Neural-network predictions for real and hypothetical materials:

Formula & Space group & System & Method & Remark & Result \\
\hline
Sb (0001) contact to 1L-WSSe (Se side down) & - & - & ML-r²SCAN+rVV10 & - & unrelaxed interfacial cleavage energy 0.25 J/m^2 \\
ternary skutterudite Co2Sn3Se3 & - & (01-12)-oriented surface & ML-DFT-r2SCAN & - & VBM depth below vacuum 4.94 eV \\
AuSn (10-10)/MgNb2O6 (010) stack & - & - & ML-r²SCAN+rVV10 & this method failed a lab check & ideal work of separation 0.50 J/m^2 \\
V (110) contact to 1L-GaS & - & - & ML-r²SCAN+rVV10 with HSE06 band edges & this method failed a lab check & Schottky barrier to the conduction band 1.46 eV \\
La2Dy4Fe24Si12P21 & Pm & (101)-oriented surface & ML-DFT-r2SCAN & - & hydrogen adsorption energy calculated with the r²SCAN functional -0.69 eV \\
crystalline Ca/amorphous Al2O3, with 2 interfacial O atoms per nm² & - & - & ML-DFT-r2SCAN & a learned potential made the glass; this method failed a lab check & EWF 3.15 eV \\
ScFe2Sb3 & P63/mmc & - & ML-DFT-r2SCAN & - & Drude plasma energy ħΩ_p 2.43 eV \\
Mg3ZrZn3O8 & P1 & - & ML-DFT-r2SCAN & - & high-frequency dielectric constant ε_∞ 3.74 \\
ZrTaN & P3m1 & - & ML-PBEsol with spin–orbit coupling & - & electrical resistivity at 300 K 21.6 μΩ·cm \\
Sc2Au3P4 & R-3m & (10-11) surface & ML-r²SCAN+rVV10 & - & γ_surf 0.88 J/m^2 \\
Ag2Bi4Sb2S3O9 & R3 & - & ML-DFT-r2SCAN & - & valence-band hole effective mass 3.6 m_e \\
CuCd3Cr8S16 & P-4m2 & - & ML-DFT-HSE06 & - & predicted energy gap 0.51 eV \\